Machine-learning estimates, not calculations

formula & functional & remark & W$_{sep}$ [J/m^2] \\
\hline
Pm-3m FeNi3(100) on I4/mcm Ba3SiO5(001) & ML-predicted r2SCAN+rVV10 & this method failed a lab check: work of separation & 1.17 \\
cubic Ag$_2$O(100) on a cubic RuSi(100) substrate & ML-predicted r2SCAN+rVV10 & - & 3.31 \\
cubic NiMnSb(100) on a D022 NbGa$_3$(001) substrate & ML-predicted r2SCAN+rVV10 & - & 2.9 \\
hexagonal NbN(10-11) on a hexagonal MnTe(10-12) substrate & ML-predicted r2SCAN+rVV10 & this method failed a lab check: work of separation & 1.97 \\
Pnnm Pd2B(010) on P6/mmm YCo5(11-21) & ML-predicted r2SCAN+rVV10 & - & 3.74 \\
tetragonal FePd(101) on a trigonal SrSb$_2$O$_6$(11-20) substrate & ML-predicted r2SCAN+rVV10 & this method failed a lab check: work of separation & 2.2 \\
cubic BP(100) on a half-Heusler ThNiSn(110) substrate & ML-predicted r2SCAN+rVV10 & - & 2.79 \\
hexagonal Ti$_2$AlC(0001) on a hexagonal Co(10-10) substrate & ML-predicted r2SCAN+rVV10 & - & 4.73 \\
Pm-3m CoGa(111) on Fd-3m Si(111) & ML-predicted r2SCAN+rVV10 & this method failed a lab check: work of separation & 4.56 \\
hexagonal TaSi$_2$(10-10) on a hexagonal PdTe(10-10) substrate & ML-predicted r2SCAN+rVV10 & - & 2.1 \\
hexagonal Nb$_3$Te$_4$(10-10) on a monoclinic Pd$_7$Se$_2$(001) substrate & ML-predicted r2SCAN+rVV10 & - & 1.9 \\
orthorhombic IrGe(001) on a D03 Fe$_3$Al(100) substrate & ML-predicted r2SCAN+rVV10 & - & 3.74 \\
orthorhombic BaPd(010) on a tetragonal BaTiO$_3$(100) substrate & ML-predicted r2SCAN+rVV10 & this method failed a lab check: work of separation & 1.23 \\
chalcopyrite MgGeP$_2$(110) on an α-SeO$_2$(100) substrate & ML-predicted r2SCAN+rVV10 & - & 0.58 \\
delafossite PtCoO$_2$(0001) on a cubic Sc$_3$InN(110) substrate & ML-predicted r2SCAN+rVV10 & - & 4.99 \\
rhombohedral Sr$_3$P$_2$O$_8$(01-12) on an orthorhombic YAlO$_3$(001) substrate & ML-predicted r2SCAN+rVV10 & - & 1.78 \\
trigonal Ni$_2$In$_3$(10-10) on a hexagonal BeO(10-10) substrate & ML-predicted r2SCAN+rVV10 & this method failed a lab check: work of separation & 1.08 \\
hexagonal BaAg$_5$(0001) on an orthorhombic Fe$_3$C(010) substrate & ML-predicted r2SCAN+rVV10 & - & 2.49 \\
cubic Laves phase PrPt$_2$(111) on a bcc Nb(111) substrate & ML-predicted r2SCAN+rVV10 & - & 3.64 \\
fluorite-type NiSi$_2$(110) on a cubic SrMg(110) substrate & ML-predicted r2SCAN+rVV10 & - & 1.91 \\
CsCl-type ThTe(111) on a half-Heusler YPtSb(100) substrate & ML-predicted r2SCAN+rVV10 & this method failed a lab check: work of separation & 2.11 \\
tetragonal Ta$_2$Si(112) on an orthorhombic IrSi(101) substrate & ML-predicted r2SCAN+rVV10 & - & 4.14 \\
P4/mbm V3B2(100) on F-43m TbNiSb(110) & ML-predicted r2SCAN+rVV10 & this method failed a lab check: work of separation & 3.16 \\
Pt$_3$Sn(111)–TiO$_2$(100) (rutile type) interface & ML-predicted r2SCAN+rVV10 & this method failed a lab check: a work of adhesion's change between two substrates & 0.55 \\